Machine-learning estimates for possibly hypothetical materials (not simulated directly).

Calculations on Rh2GeS5 in P-1 with ML-DFT (r2SCAN) yield a cohesive energy Ec of 4.25 eV/atom.

Calculations on Sr5Sc2N4 in Cmce with ML-DFT (r2SCAN) yield a cohesive energy Ec of 4.30 eV/atom.

With ML-DFT (r2SCAN), we obtain for Re5Co2 in R-3m a cohesive energy Ec of 6.72 eV/atom.

With ML-DFT (r2SCAN), we obtain for CaIF6 in P-1 a cohesive energy Ec of 3.53 eV/atom.

With ML-r2SCAN+rVV10, we obtain for Zr2SiAsSe2 in P-4m2 a cohesive energy Ec of 5.42 eV/atom.

Calculations on Ca2Cu7N4 in Pmn21 with ML-DFT (r2SCAN) yield a cohesive energy Ec of 4.09 eV/atom.

Calculations on Y8ScNi3Ru4Pt12 in P4/mmm with ML-DFT (r2SCAN) yield a cohesive energy Ec of 6.04 eV/atom.

With ML-r2SCAN+rVV10, we obtain for Zn6As3AuF4 in C2/m a cohesive energy Ec of 2.99 eV/atom.

Calculations on La2IrGa8 in P4/mmm with ML-DFT (r2SCAN) yield a cohesive energy Ec of 3.96 eV/atom.

With ML-DFT (r2SCAN), we obtain for TiNi9Cu2 in P4/mmm a cohesive energy Ec of 4.63 eV/atom.

With ML-DFT (r2SCAN), we obtain for Sr2CdCuP in P4/mmm a cohesive energy Ec of 2.93 eV/atom.

Calculations on BaAuSbGe2 in I4mm with ML-DFT (r2SCAN) yield a cohesive energy Ec of 3.66 eV/atom.

With ML-r2SCAN+rVV10, we obtain for RbPbPSe4 in Pna21 a cohesive energy Ec of 3.28 eV/atom.

Calculations on CaYMg5In5Ga12 in Cmmm with ML-DFT (r2SCAN) yield a cohesive energy Ec of 2.67 eV/atom.

Calculations on Pb2GeI2 in I4/mmm with ML-r2SCAN+rVV10 yield a cohesive energy Ec of 2.84 eV/atom.

Calculations on Ba9Ca2NbZn6In2 in C2 with ML-DFT (r2SCAN) yield a cohesive energy Ec of 2.28 eV/atom.

With ML-DFT (r2SCAN), we obtain for V2MnB2 in Immm a cohesive energy Ec of 5.59 eV/atom.

With ML-DFT (r2SCAN), we obtain for EuGeSiO5 in C2/c a cohesive energy Ec of 5.84 eV/atom.

Calculations on Ca3Mg2Mn9ZnFe3 in I-4 with ML-DFT (r2SCAN) yield a cohesive energy Ec of 2.96 eV/atom.

With ML-DFT (r2SCAN), we obtain for Li3Mn2TiS6 in C2/m a cohesive energy Ec of 4.13 eV/atom.

Calculations on La3Mg2TaO9 in P21/c with ML-DFT (r2SCAN) yield a cohesive energy Ec of 6.74 eV/atom.

With ML-r2SCAN+rVV10, we obtain for Si9H25C12S2N5O3 in P1 a cohesive energy Ec of 4.68 eV/atom.

Calculations on SrCoCuNi in F-43m with ML-DFT (r2SCAN) yield a cohesive energy Ec of 3.57 eV/atom.

With ML-r2SCAN+rVV10, we obtain for SrGaIn2 in P4/nmm a cohesive energy Ec of 3.00 eV/atom.

With ML-DFT (r2SCAN), we obtain for GaMo3N5 in Cmcm a cohesive energy Ec of 5.27 eV/atom.

Calculations on NaHfIn3AgTe18 in P-42m with ML-DFT (r2SCAN) yield a cohesive energy Ec of 2.76 eV/atom.

Calculations on Pb4Ag2Co in I4/mmm with ML-DFT (r2SCAN) yield a cohesive energy Ec of 2.87 eV/atom.

Calculations on Ba2BiCu3O7 in Pmmm with ML-DFT (r2SCAN) yield a cohesive energy Ec of 4.48 eV/atom.

Calculations on Ir4Si9 in I4/m with ML-DFT (r2SCAN) yield a cohesive energy Ec of 5.88 eV/atom.

With ML-r2SCAN+rVV10, we obtain for Ag2HfI6 in R-3 a cohesive energy Ec of 3.11 eV/atom.

With ML-r2SCAN+rVV10, we obtain for C2H8Br2Sb4NiTe2 in Cc a cohesive energy Ec of 3.18 eV/atom.

With ML-DFT (r2SCAN), we obtain for AgPdScF6 in C2 a cohesive energy Ec of 4.36 eV/atom.